Surrogate-model predictions

{"compound": "Si2N2O", "space_group": "Cmc21", "system": "S_N + V_N complex [-2], orthorhombic", "method": "ML-predicted r2SCAN", "energy barrier for diffusion (excluding formation) [eV]": 4.64}
{"compound": "alpha-Al2O3", "space_group": "R-3c", "system": "Li_Al-Re_Al pair", "method": "surrogate HSE06", "remark": "shallow levels aren't counted", "+3/+2 ionization level above the VBM [eV]": 0.03}
{"compound": "ZrO2", "space_group": "P42/nmc, tetragonal", "system": "vanadium interstitial migration, tetragonal, charge state +5", "method": "ML-DFT (r2SCAN)", "migration barrier [eV]": 2.5}
{"compound": "bixbyite In2O3", "space_group": "Ia-3", "system": "Cd on In's site next to Na on In's site", "method": "ML-predicted HSE06", "fixed-charge binding energy (q = -1) [eV]": 0.72}
{"compound": "alpha-quartz SiO2", "system": "complex of sodium on the silicon site and an oxygen atom at an interstitial site", "method": "estimated HSE06", "binding energy of the complex formed via Na_Si(-3) + O_i(0) → Na_Si–O_i(-3) [eV]": 1.12}
{"compound": "silicon", "system": "nearest-neighbor pair of substitutional Se on the Si sublattice and a Cl atom occupying a Si site", "method": "surrogate HSE06", "binding energy (positive if they attract) (Cl_Si(+2) + Se_Si(+1) → Cl_Si–Se_Si(+3)) [eV]": 1.71}
{"compound": "quartz-type GeO2", "system": "Fe_i interstitial beside C at an O site", "method": "ML-predicted HSE06", "complex binding energy for total charge +4 [eV]": -1.2}
{"compound": "InGaZnO4", "space_group": "P2/m", "system": "Mg substituting for In paired with an extra, interstitial Cr atom, an ordered alloy", "method": "surrogate HSE06", "remark": "shallow levels aren't counted", "+1/0 level, VBM-referenced [eV]": 2.48}
{"compound": "monoclinic HfO2", "system": "O monovacancy next to an extra Cu atom between lattice sites", "method": "surrogate HSE06", "remark": "shallow levels aren't counted", "-1/-2 charge-state transition energy above the VBM [eV]": 5.39}
{"compound": "wurtzite BeO", "system": "substitutional B on the Be sublattice next to a Cu_i interstitial", "method": "estimated HSE06", "remark": "shallow levels aren't counted", "ε(-3/-4) − E_V [eV]": 8.98}
{"compound": "hexagonal La2O3", "system": "1NN complex of interstitial Cr with one Li atom in an interstitial position", "method": "ML-estimated HSE06", "binding energy (positive if they attract) (Cr_i(-1) + Li_i(+1) → Cr_i–Li_i(0)) [eV]": 0.4}
{"compound": "SnO2", "space_group": "P42/mnm", "system": "Sn-site C with an adjacent Sn vacancy carrying total charge -4, rutile", "method": "surrogate HSE06", "energy barrier for diffusion (excluding formation) [eV]": 2.43}